Estimates for ideal, clean interfaces

tetragonal BaTiO3(110) with a Cs2HgO2(110) overlayer by ML-predicted r²SCAN+rVV10 => W_sep 0.68 J m⁻²
PtSb(10-11) with an Al(111) overlayer by ML-predicted r²SCAN+rVV10 => W_sep 2.61 J m⁻²
In4Te3(010) with an Ir2Si(010) overlayer by ML-predicted r²SCAN+rVV10 (remark: this method failed a lab check: work of separation) => W_sep 1.1 J m⁻²
CaCN2(01-12) with an Ag2ZnSnS4(001) overlayer by ML-predicted r²SCAN+rVV10 => W_sep 0.54 J m⁻²
Li(110) with a Ta2Si(211) overlayer by ML-predicted r²SCAN+rVV10 => W_sep 2.14 J m⁻²
Fm-3m DyH2(110) on Pbcn V2C(110) by ML-predicted r²SCAN+rVV10 => W_sep 3.04 J m⁻²
HfS2(0001) with a Tc(0001) overlayer by ML-predicted r²SCAN+rVV10 (remark: this method failed a lab check: work of separation) => W_sep 1.51 J m⁻²
RbSmO2(0001) with a ThSe(100) overlayer by ML-predicted r²SCAN+rVV10 (remark: this method failed a lab check: work of separation) => W_sep 0.2 J m⁻²